- amorphous Hf45Zr37Al18 oxide: ML-r2SCAN (remark: a learned potential made the glass) static dielectric constant 19.2
- a-SiAlOxNy (Si:Al = 61:39, O:N = 50:50): ML-r2SCAN (remark: a learned potential made the glass) static dielectric constant 7.9
- a-ZrAlSnOxNy (Zr:Al:Sn = 83:12:5, O:N = 95:5): ML-r2SCAN (remark: a learned potential made the glass) static dielectric constant 22.2
- a-Sn0.82Al0.07In0.07Bi0.04O1.91: ML-r2SCAN (remark: a learned potential made the glass) static dielectric constant 14.8
- a-Ge0.14Te0.12Se0.74: ML-r2SCAN (remark: a learned potential made the glass) static dielectric constant 10.6
- a-Sn0.74Zn0.15Ga0.11O1.795: ML-r2SCAN (remark: a learned potential made the glass) static dielectric constant 14.4
- amorphous Si39Ge7Se54: ML-r2SCAN (remark: a learned potential made the glass) static dielectric constant 8.2
- a-W0.73H0.27 (density 1.435 g/cm³): ML-r2SCAN (remark: a learned potential made the glass) static dielectric constant 15.0
- a-Ge0.05Si0.29Sb0.05Te0.61: ML-r2SCAN (remark: a learned potential made the glass) static dielectric constant 12.9
- a-Ge0.43As0.22Se0.23S0.12: ML-r2SCAN (remark: a learned potential made the glass) static dielectric constant 18.4
- a-Ta0.69Nb0.26W0.05O2.525: ML-r2SCAN (remark: a learned potential made the glass) static dielectric constant 20.0
- amorphous Al51Si49 oxynitride with 16% N: ML-r2SCAN (remark: a learned potential made the glass) static dielectric constant 6.79
- a-Ga0.39Sn0.31Si0.3O1.805: ML-r2SCAN (remark: a learned potential made the glass) static dielectric constant 9.5
- a-SiAlOxNy (Si:Al = 84:16, O:N = 50:50): ML-r2SCAN (remark: a learned potential made the glass) static dielectric constant 6.84
- amorphous Ge67Ga20Se13: ML-r2SCAN (remark: a learned potential made the glass) static dielectric constant 20.2
- a-Cr0.45B0.24N0.16H0.15 (density 2.895 g/cm³): ML-r2SCAN (remark: a learned potential made the glass) static dielectric constant 14.1
- a-Bi0.55Nb0.26Ti0.15Al0.04O1.835: ML-r2SCAN (remark: a learned potential made the glass) static dielectric constant 28.1
- a-Ni0.13Si0.42N0.37O0.08 (density 2.405 g/cm³): ML-r2SCAN (remark: a learned potential made the glass) static dielectric constant 9.1
- a-B0.43Hf0.4Si0.17O1.785: ML-r2SCAN (remark: a learned potential made the glass) static dielectric constant 8.6
- a-Ga0.02Si0.19Sb0.33Se0.46: ML-r2SCAN (remark: a learned potential made the glass) static dielectric constant 14.8
- a-Y0.49Ba0.34La0.17O1.33: ML-r2SCAN (remark: a learned potential made the glass) static dielectric constant 18.3
- a-Ti0.83La0.17O1.915: ML-r2SCAN (remark: a learned potential made the glass) static dielectric constant 30.6
- a-Al0.81La0.12Ca0.07O1.465: ML-r2SCAN (remark: a learned potential made the glass) static dielectric constant 10.8
- a-Sc0.52Si0.48O1.74: ML-r2SCAN (remark: a learned potential made the glass) static dielectric constant 10.2